Surrogate-model predictions

surrogate r2SCAN+rVV10 predicts that Pmc21 InGaN2(100) [wurtzite (11-20)] on Pm-3m KMgH3(110) has an interface separation energy of 1.38 J/m².
surrogate r2SCAN+rVV10 gives orthorhombic CaTi₂O₄(021) on a tetragonal TaP(101) substrate an interface separation energy of 2.84 J/m².
surrogate r2SCAN+rVV10 predicts that hexagonal Ta₂GaC(0001) on a cubic ZnSe(110) substrate (remark: this method failed a lab check: work of separation) has an interface separation energy of 2.37 J/m².
surrogate r2SCAN+rVV10 predicts that orthorhombic IrSi(101) on a tetragonal InGaAs₂(001) [zincblende (100)] substrate (remark: this method failed a lab check: work of separation) has an interface separation energy of 1.57 J/m².
surrogate r2SCAN+rVV10 predicts that I41/amd MoB(001) on P63/mmc Dy(0001) has an interface separation energy of 3.72 J/m².
surrogate r2SCAN+rVV10 gives cubic AuZn(100) on a tetragonal CoSn₂(110) substrate an interface separation energy of 2.25 J/m².
surrogate r2SCAN+rVV10 gives rhombohedral Bi(011̄2) on a cubic ScPtSb(110) substrate (remark: this method failed a lab check: work of separation) an interface separation energy of 1.2 J/m².
surrogate r2SCAN+rVV10 predicts that L12 HfIr₃(111) on a hexagonal NbN(101̄0) substrate has an interface separation energy of 3.19 J/m².
surrogate r2SCAN+rVV10 gives P21/m MoTe2(001) on Pm-3m ZrIr3(110) an interface separation energy of 2.05 J/m².
surrogate r2SCAN+rVV10 gives Cmcm ZrTe5(010) on R-3m TlSbTe2(0001) (remark: this method failed a lab check: work of separation) an interface separation energy of 0.26 J/m².
surrogate r2SCAN+rVV10 gives cubic TiC(100) on a cubic V₃Ge(100) substrate an interface separation energy of 2.9 J/m².
surrogate r2SCAN+rVV10 gives tetragonal NbP(001) on a rhombohedral Bi(011̄2) substrate an interface separation energy of 2.81 J/m².
surrogate r2SCAN+rVV10 predicts that monoclinic TiO(201̄) on a delafossite PtCoO₂(011̄2) substrate has an interface separation energy of 3.27 J/m².
surrogate r2SCAN+rVV10 predicts that scheelite-type HfGeO₄(112) on an orthorhombic CaSO₄(100) substrate has an interface separation energy of 1.29 J/m².
surrogate r2SCAN+rVV10 gives hexagonal La(0001) on an orthorhombic Co₂Si(001) substrate an interface separation energy of 3.4 J/m².
surrogate r2SCAN+rVV10 predicts that L12 VIr₃(110) on a monoclinic Bi₂In₄S₉(100) substrate (remark: this method failed a lab check: work of separation) has an interface separation energy of 1.76 J/m².
surrogate r2SCAN+rVV10 predicts that CsCl-type TbZn(110) on a C49 ZrSi₂(021) substrate has an interface separation energy of 2.44 J/m².
surrogate r2SCAN+rVV10 predicts that fcc Au(100) on a tetragonal HfO₂(100) substrate (remark: this method failed a lab check: work of separation) has an interface separation energy of 0.98 J/m².
surrogate r2SCAN+rVV10 gives CsCl-type TmTl(110) on a M-LiTa₃O₈(110) substrate (remark: this method failed a lab check: work of separation) an interface separation energy of 1.85 J/m².
surrogate r2SCAN+rVV10 predicts that orthorhombic ZrTe₅(010) on a hexagonal NbSi₂(0001) substrate has an interface separation energy of 0.97 J/m².
surrogate r2SCAN+rVV10 predicts that cubic LaPd₃(100) on a layered antiperovskite Na₄OI₂(001) substrate (remark: this method failed a lab check: work of separation) has an interface separation energy of 0.7 J/m².
surrogate r2SCAN+rVV10 predicts that trigonal Co₂AlSi₂(011̄1) on a trigonal CaMg₂As₂(0001) substrate (remark: this method failed a lab check: work of separation) has an interface separation energy of 1.25 J/m².
surrogate r2SCAN+rVV10 predicts that Hf(0001) on top of TiO₂(001) (brookite type) (remark: this method failed a lab check: a work of adhesion's change between two substrates) has a work of interfacial separation per unit area of 2.9 J/m².
surrogate r2SCAN+rVV10 gives P6/mmm ScB2(0001) on Immm Nb3B4(001) an interface separation energy of 5.53 J/m².
surrogate r2SCAN+rVV10 predicts that cubic BaSnO₃(110) on a cubic K₂SiF₆(110) substrate has an interface separation energy of 0.63 J/m².
surrogate r2SCAN+rVV10 gives δ-NbN(100) on a SnSe(010) [Cmcm] substrate (remark: this method failed a lab check: work of separation) an interface separation energy of 1.22 J/m².
surrogate r2SCAN+rVV10 gives hexagonal Hf(101̄1) on a C49 ZrSi₂(021) substrate an interface separation energy of 3.58 J/m².
surrogate r2SCAN+rVV10 predicts that Fm-3m Ni(111) on P63mc CdSe(0001)A (remark: this method failed a lab check: work of separation) has an interface separation energy of 1.7 J/m².
surrogate r2SCAN+rVV10 predicts that tetragonal PdHg(111) on an orthorhombic CaBr₂(010) substrate (remark: this method failed a lab check: work of separation) has an interface separation energy of 0.53 J/m².
surrogate r2SCAN+rVV10 predicts that orthorhombic YSi(111) on a δ-UO₃(110) substrate (remark: this method failed a lab check: work of separation) has an interface separation energy of 2.22 J/m².
surrogate r2SCAN+rVV10 gives Pmmn Cu3Al(100) on Pm-3m Ti3InN(111) an interface separation energy of 3.23 J/m².
surrogate r2SCAN+rVV10 predicts that cubic LiCl(100) on a wolframite InNbO₄(110) substrate has an interface separation energy of 0.45 J/m².